Surrogate-model predictions

{"formula": "P-3m1 MgAl2C2 (10-11) on C2/m As2Te3 (201)", "xc": "ML-r2SCAN+rVV10", "work of separation (WoS) [J/m2]": 0.63}
{"formula": "I-42d MgSiAs2 (001) on C2/m Al2O3 (100)", "xc": "ML-r2SCAN+rVV10", "work of separation (WoS) [J/m2]": 0.6}